crystal & symmetry & theory & remark & result \\
\hline
tetragonal Hf$_2$YCsO$_6$ & P$\bar{4}$ & ML-r²SCAN and HSE06 & - & highest polar LO phonon frequency 754 1/cm \\
monoclinic VTaDyO$_6$ & C2/c & ML-r²SCAN+U & 4f levels left out & slope of E$_g$ versus pressure -7 meV/GPa \\
Zr2AgH3 & P4/nmm & ML-r²SCAN & - & R at λ = 633 nm 51.5 % \\
tetragonal Y$_3$RhBa$_2$Ge$_4$ & P$\bar{4}$m2 & ML-r²SCAN & - & ratio of absorption cross-section to particle volume for a small sphere suspended in water at wavelengths of 400 to 700 nm 16.7 μm²/μm³ \\
RbHf2(AsO4)3 & I-4m2 & ML-r²SCAN & - & normal-incidence reflectivity from ε$_∞$ 0.076 \\
trigonal Al$_2$HfGe$_2$ & P$\bar{3}$m1 & ML-r²SCAN & - & interband ε$_2$ at 0.75 eV 25.4 \\
GdCu2In & Fm-3m & ML-r²SCAN & - & mass per unit volume 9.07 g cm⁻³ \\
cubic Ga$_{12}$PtSc$_4$ & Im$\bar{3}$m & ML-r²SCAN & - & vibrational Helmholtz energy A$_{vib}$ at 50 K 28.0 meV/atom \\
Sr5Ca2N6 & C2/c & ML-r²SCAN & - & m*$_{DOS}$,h 4.6 m_e \\
trigonal AlCo$_8$Nb$_3$ & P3m1 & ML-r²SCAN & - & stiffness coefficient c$_{33}$ 297 GPa \\
Zn3C & P42/n & ML-r²SCAN & - & volume 13.9 Å^3/atom \\
monoclinic Re$_2$Lu$_3$O$_{10}$ & C2/m & ML-r²SCAN shifted to the HSE06 gap & - & Δn (long-wavelength limit) 0.63 \\